Compound & Symmetry & Case & Method & Remark & Result \\
\hline
LaMgNi2Zn2 & P-1 & (010) surface & ML-DFT-r2SCAN & - & E$_{surf}$ 1.20 J/m^2 \\
monoclinic Ti$_2$Ga$_2$N & #11 & (30$\bar{1}$) slab & ML-DFT-r2SCAN & - & work function Φ 4.10 eV \\
triclinic CaGe$_2$O$_5$(10$\bar{1}$) on orthorhombic NiGe(001) & - & - & ML-r²SCAN+rVV10 & this method failed a lab check & work per unit area to separate the interface into two free surfaces 1.44 J/m^2 \\
Ga$_{0.125}$Al$_{0.875}$As–MgTe$_{0.6875}$S$_{0.3125}$ heterointerface (substrate: MgS(001)) & - & - & ML-HSE06+SOC & this method failed a lab check & ΔE$_c$ (MgS$_{0.3125}$Te$_{0.6875}$ relative to Al$_{0.875}$Ga$_{0.125}$As) 0.02 eV \\
a-SiO$_2$/(B,Ta)O$_x$/a-HfO$_2$ (interlayer with B:Ta = 50:50 and 3.6×10¹⁴ cations cm⁻²) & - & - & ML-DFT-r2SCAN & a learned potential made the glass; this method failed a lab check; the HfO2 is largely crystalline & threshold voltage shift -0.218 V \\
In33Ni11Ir4 & P-3m1 & - & ML-DFT-r2SCAN & - & plasma frequency 3.78 eV \\
amorphous Ti53Hf28Sr14Ta5 oxide & - & - & ML-DFT-r2SCAN & a learned potential made the glass & static k value 22.1 \\
amorphous Ge56Sb8Si4Se32 & - & - & ML-DFT-r2SCAN & a learned potential made the glass & static k value 21.7 \\
tetragonal KAgO & #129 & - & ML-DFT-r2SCAN & - & ε(0) 6.8 \\
Ga$_{25}$As$_{10}$Se$_{65}$ glass & - & - & ML-DFT-r2SCAN & a learned potential made the glass & static k value 11.8 \\
Zn2BeS3 & Cc & - & ML-r²SCAN+rVV10 & - & compression modulus 87 GPa \\
Al2As6HgMgSi & No. 2 & - & ML-DFT-HSE06 & - & estimated E$_{gap}$ 1.38 eV \\
Ca2Os3B5 & R-3m & - & ML-DFT-r2SCAN & - & enthalpy of formation -0.36 eV atom⁻¹ \\
hexagonal BaO (barium oxide) & #194 & Na substituting for Ba (Na$_{\mathrm{Ba}}$) & ML-DFT-HSE06 & further charges may be stable & donor level (0/1+) above E$_v$ 0.14 eV \\
hexagonal Nb$_4$InC$_2$Sb & #187 & (0001) slab & an ML model of the study of adsorption in HSE06 (starting from r²SCAN's structures) & - & DFT-HSE06 adsorption energy of atomic chlorine -2.31 eV \\
triclinic Hf$_2$ON$_2$ & #1 & Nb substituting for Hf (Nb$_{\mathrm{Hf}}$), optimal growth conditions for forming the defect & ML-r²SCAN with HSE06 band edges & further charges may be stable & defect formation energy E^f for a mid-gap Fermi level 0.64 eV \\